Machine-learning estimates, not calculations

{"compound": "monoclinic hafnia", "space_group": "P2_1/c", "system": "missing oxygen atom paired with iron on the hafnium site", "method": "ML-predicted HSE06", "pair binding energy (Fe_Hf (q = -2) + V_O (q = -1) -> (Fe_Hf-V_O) (q = -3), energy cost of separating the pair) [eV]": 0.33}
{"compound": "lanthana", "space_group": "P-3m1", "system": "lanthanum-vacancy-assisted migration of lanthanum-site rhenium, hexagonal, q=-2", "method": "ML-estimated HSE06", "migration barrier [eV]": 2.3}
{"compound": "sapphire (aluminum oxide)", "system": "zirconium on the aluminum site paired with silver on the aluminum site", "method": "ML-HSE06", "pair binding energy (Ag_Al (q = 0) + Zr_Al (q = +1) -> (Ag_Al-Zr_Al) (q = +1), energy cost of separating the pair) [eV]": 0.48}
{"compound": "zinc-blende GaAs", "space_group": "F-43m", "system": "Hf on Ga's site next to N on As's site", "method": "estimated HSE06", "pair binding energy (Hf_Ga (q = +1) + N_As (q = 0) -> (Hf_Ga-N_As) (q = +1), energy cost of separating the pair) [eV]": 0.26}
{"compound": "zinc-blende aluminum arsenide", "system": "native arsenic interstitial paired with chlorine on the arsenic site", "method": "ML-predicted HSE06", "pair binding energy (Cl_As (q = 0) + As_i (q = -1) -> (Cl_As-As_i) (q = -1), energy cost of separating the pair) [eV]": 1.56}
{"compound": "CuAu-type In0.5Ga0.5As", "system": "magnesium on the gallium site paired with beryllium on the gallium site, ordered alloy", "method": "ML-HSE06", "pair binding energy (Fermi level at the conduction band minimum, energy cost of separating the pair) [eV]": -0.26}
{"compound": "hafnium silicate", "space_group": "I4_1/amd", "system": "scandium on the silicon site paired with molybdenum on the silicon site", "method": "ML-estimated HSE06", "remark": "shallow levels aren't counted", "(2+/+) charge transition level above the VBM [eV]": 0.23}
{"compound": "Al", "space_group": "Fm-3m", "system": "As migration by the vacancy mechanism, fcc, on Al's site, paired with a vacancy of Al", "method": "surrogate r²SCAN", "migration barrier [eV]": 0.9}